| compound | symmetry | case | functional | energy of formation [eV] |
|---|---|---|---|---|
| Ba$_3$Ga$_2$Sn$_2$ | Immm | neutral vacancy on the Ba sublattice, Ba-rich limit | ML-r2SCAN | 2.5 |
| BaCu4P10 | R3m | neutral Ba vacancy, Ba-rich | ML-r2SCAN | 4.9 |
| BaCrS$_3$ | Cm | neutral vacancy on the Ba sublattice, Ba-rich limit | ML-r2SCAN | 6.7 |
| Os2RuSb | Fm-3m | neutral Ru vacancy, Ru-rich | ML-r2SCAN | -0.6 |
| B$_6$Si$_2$SnTe$_3$ | C2/m | neutral vacancy on the Si sublattice, Si-rich limit | ML-r2SCAN+rVV10 | 3.1 |
| SrAcMg | Pnma | neutral vacancy on the Sr sublattice, Sr-rich limit | ML-r2SCAN | 1.3 |
| Ca2ZnN2 | I4/mmm | neutral N vacancy, N-rich | ML-r2SCAN | 2.0 |
| PbGe$_2$O$_6$ | Pbcn | neutral vacancy on the O sublattice, O-rich limit | ML-r2SCAN | 2.1 |
| CuBi$_4$Te$_7$ | P$\bar{3}$m1 | neutral vacancy on the Te sublattice, Te-rich limit | ML-r2SCAN+rVV10 | 0.7 |
| LaTa$_7$O$_{19}$ (lanthanum heptatantalate) | P$\bar{1}$ | neutral vacancy on the Ta sublattice, Ta-rich limit | ML-r2SCAN | 15.1 |
| Co4Ta2O9 | P-3c1 | neutral O vacancy, O-rich | ML-r2SCAN+U | 5.5 |
| V$_3$Sb$_2$P$_4$O$_{20}$ | C222$_1$ | neutral vacancy on the O sublattice, O-rich limit | ML-r2SCAN+U | 2.6 |
| AgMg$_2$AlTe$_4$ | Pmn2$_1$ | neutral vacancy on the Te sublattice, Te-rich limit | ML-HSE06+D3 | 3.0 |
| SrAg$_2$Al$_2$ | I4/mmm | neutral vacancy on the Ag sublattice, Ag-rich limit | ML-r2SCAN | 1.1 |
| Ba2CoAs6O12 | R-3 | neutral O vacancy, O-rich | ML-r2SCAN+U | 3.3 |
| Ru3P | P21/c | neutral P vacancy, P-rich | ML-r2SCAN | 3.8 |
| FeGa | Pm$\bar{3}$m | neutral vacancy on the Fe sublattice, Fe-rich limit | ML-r2SCAN | 0.0 |
| Fe$_2$BV$_3$O$_{12}$ | P6$_3$/m | neutral vacancy on the B sublattice, B-rich limit | ML-r2SCAN+U | 9.5 |
| SrGa$_2$SiSe$_6$ | P1 | neutral vacancy on the Se sublattice, Se-rich limit | ML-r2SCAN | 2.0 |
| Cs2BaTiSe5 | P21 | neutral Se vacancy, Se-rich | ML-r2SCAN | 0.6 |
| Mn8V4Zn3Ge3N6 | P-6m2 | neutral Mn vacancy, Mn-rich | ML-r2SCAN | 0.6 |
| HfNiAs | P-6m2 | neutral Hf vacancy, Hf-rich | ML-r2SCAN | 1.9 |
| Sr$_4$In$_2$O | I4$_1$/amd | neutral vacancy on the Sr sublattice, Sr-rich limit | ML-r2SCAN | 1.4 |
| Sr$_3$Fe$_4$O$_9$ | P$\bar{1}$ | neutral vacancy on the O sublattice, O-rich limit | ML-r2SCAN | 3.7 |
| Sc7Si2O2 | C2/m | neutral Sc vacancy, Sc-rich | ML-r2SCAN | 1.2 |
| BaSrY$_2$S$_5$ | Cmcm | neutral vacancy on the S sublattice, S-rich limit | ML-r2SCAN+rVV10 | 4.4 |
| C$_3$H$_5$N$_4$NaO$_6$ | P2$_1$/c | neutral vacancy on the N sublattice, N-rich limit | ML-r2SCAN+rVV10 | 0.9 |
| MgGeN$_2$ (magnesium germanium nitride) | P2$_1$ | neutral vacancy on the Mg sublattice, Mg-rich limit | ML-r2SCAN | 6.8 |
| LaPd$_2$Al | Pnma | neutral vacancy on the Pd sublattice, Pd-rich limit | ML-r2SCAN | 2.0 |
| BaHf4N6 | C2/m | neutral N vacancy, N-rich | ML-r2SCAN | 3.4 |
| CuLi$_2$Ni$_2$O$_4$ | C2/m | neutral vacancy on the O sublattice, O-rich limit | ML-r2SCAN+U | 3.2 |
| BaAuGe | P2$_1$3 | neutral vacancy on the Ge sublattice, Ge-rich limit | ML-r2SCAN | 1.7 |